Approximate values from a learned model for known or invented materials (not simulated directly).

Within ML-HSEsol, LiCaBS3 (space group Cc, No. 9) (remark: without LO-TO splitting) is found to have a highest-frequency Γ mode without LO–TO splitting of 913 cm-1. Within ML-DFT (r2SCAN), Bi2PtO5 (space group C2/c, No. 15) (remark: without LO-TO splitting) is found to have a highest-frequency Γ mode without LO–TO splitting of 644 cm-1. Within ML-r2SCAN+U, FeTi(PO4)2 (space group P1, No. 1) (remark: without LO-TO splitting) is found to have a highest-frequency Γ mode without LO–TO splitting of 1183 cm-1. Within ML-DFT (r2SCAN), BaAlGeF (space group P4/nmm) (remark: without LO-TO splitting) is found to have a highest-frequency Γ mode without LO–TO splitting of 328 cm-1. Ca2SiGe3Se2O16 (space group P21/c, No. 14) was studied in ML-DFT (r2SCAN) (remark: without LO-TO splitting), where its highest-frequency Γ mode without LO–TO splitting equals 883 cm-1. Within ML-DFT (r2SCAN), Hf2ON2 (space group I4/mmm, No. 139) (remark: without LO-TO splitting) is found to have a highest-frequency Γ mode without LO–TO splitting of 839 cm-1. Within ML-DFT (r2SCAN), Rb2GeO3 (space group Cmcm) (remark: without LO-TO splitting) is found to have a highest-frequency Γ mode without LO–TO splitting of 817 cm-1. Mn2Fe(PO4)3 (space group C2/c, No. 15) was studied in ML-r2SCAN+U (remark: without LO-TO splitting), where its highest-frequency Γ mode without LO–TO splitting equals 1196 cm-1.